Neural-network predictions for known or invented materials.

1. Mn3Ni on amorphous Al2O3: ML-r²SCAN (remark: a learned potential made the glass; this method failed a lab check) effective metal work function 4.34 eV
2. film of largely disordered BeW on Al$_2$O$_3$: ML-r²SCAN (remark: a learned potential made the glass; this method failed a lab check) effective metal work function 4.13 eV
3. film of BeZn on HfO$_2$: ML-r²SCAN (remark: a learned potential made the glass; this method failed a lab check) effective metal work function 3.51 eV
4. film of crystalline MoScC$_2$ on HfO$_2$: ML-r²SCAN (remark: a learned potential made the glass; this method failed a lab check) effective metal work function 4.19 eV
5. film of crystalline MoVN$_2$ on HfO$_2$: ML-r²SCAN (remark: a learned potential made the glass; this method failed a lab check) effective metal work function 3.99 eV
6. film of Os$_3$Ag on ZrO$_2$: ML-r²SCAN (remark: a learned potential made the glass; this method failed a lab check) effective metal work function 4.21 eV
7. Tc3Rh on amorphous HfO2: ML-r²SCAN (remark: a learned potential made the glass; this method failed a lab check) effective metal work function 4.22 eV
8. film of crystalline Tc$_3$Al on HfSiO$_4$: ML-r²SCAN (remark: a learned potential made the glass; this method failed a lab check) effective metal work function 4.50 eV
9. film of Pt$_3$La on Al$_2$O$_3$, with 7 interfacial O atoms per nm²: ML-r²SCAN (remark: a learned potential made the glass; this method failed a lab check) effective metal work function 5.09 eV
10. V3Nb on amorphous SiO2: ML-r²SCAN (remark: a learned potential made the glass; this method failed a lab check) effective metal work function 3.93 eV
11. film of crystalline Zn on HfO$_2$, with 4.5 interfacial O atoms per nm²: ML-r²SCAN (remark: a learned potential made the glass; this method failed a lab check) effective metal work function 4.35 eV
12. crystalline Zr3ScC4 on amorphous HfO2: ML-r²SCAN (remark: a learned potential made the glass; this method failed a lab check) effective metal work function 3.49 eV
13. film of crystalline AgCd on SiO$_2$: ML-r²SCAN (remark: a learned potential made the glass; this method failed a lab check) effective metal work function 4.06 eV
14. film of Rh$_3$Fe on Al$_2$O$_3$: ML-r²SCAN (remark: a learned potential made the glass; this method failed a lab check) effective metal work function 4.78 eV
15. film of crystalline W$_3$ZrN$_4$ on SiO$_2$: ML-r²SCAN (remark: a learned potential made the glass; this method failed a lab check) effective metal work function 4.55 eV
16. film of ScNi on ZrO$_2$: ML-r²SCAN (remark: a learned potential made the glass; this method failed a lab check) effective metal work function 3.63 eV
17. crystalline NbN on amorphous HfSiO4 with 7 O/nm² between them: ML-r²SCAN (remark: a learned potential made the glass; this method failed a lab check) effective metal work function 5.69 eV
18. largely disordered SiMg on amorphous HfO2: ML-r²SCAN (remark: a learned potential made the glass; this method failed a lab check) effective metal work function 3.40 eV
19. film of crystalline NbZnN$_2$ on HfO$_2$: ML-r²SCAN (remark: a learned potential made the glass; this method failed a lab check) effective metal work function 3.85 eV
20. Ca3Co on amorphous SiO2: ML-r²SCAN (remark: a learned potential made the glass; this method failed a lab check) effective metal work function 2.96 eV
21. film of LaY on ZrO$_2$: ML-r²SCAN (remark: a learned potential made the glass; this method failed a lab check) effective metal work function 3.60 eV
22. film of AlOs on HfO$_2$: ML-r²SCAN (remark: a learned potential made the glass; this method failed a lab check) effective metal work function 3.75 eV
23. film of crystalline W$_3$ZrN$_4$ on HfO$_2$, with 2 interfacial O atoms per nm²: ML-r²SCAN (remark: a learned potential made the glass; this method failed a lab check) effective metal work function 4.94 eV
24. film of CdTi on HfO$_2$: ML-r²SCAN (remark: a learned potential made the glass; this method failed a lab check) effective metal work function 3.56 eV
25. crystalline TcW on amorphous SiO2: ML-r²SCAN (remark: a learned potential made the glass; this method failed a lab check) effective metal work function 4.35 eV
26. film of crystalline ZrAlC$_2$ on Al$_2$O$_3$: ML-r²SCAN (remark: a learned potential made the glass; this method failed a lab check) effective metal work function 3.54 eV
27. film of Re on HfSiO$_4$: ML-r²SCAN (remark: a learned potential made the glass; this method failed a lab check) effective metal work function 4.44 eV
28. film of HfMo on ZrO$_2$: ML-r²SCAN (remark: a learned potential made the glass; this method failed a lab check) effective metal work function 3.76 eV
29. Al3Sb on amorphous HfO2: ML-r²SCAN (remark: a learned potential made the glass; this method failed a lab check) effective metal work function 3.46 eV
30. film of Pt$_3$Mg on SiO$_2$: ML-r²SCAN (remark: a learned potential made the glass; this method failed a lab check) effective metal work function 4.11 eV
31. Pb3Sn on amorphous Al2O3 with 7 O/nm² between them: ML-r²SCAN (remark: a learned potential made the glass; this method failed a lab check) effective metal work function 5.01 eV
32. AlCo on amorphous ZrO2: ML-r²SCAN (remark: a learned potential made the glass; this method failed a lab check) effective metal work function 3.88 eV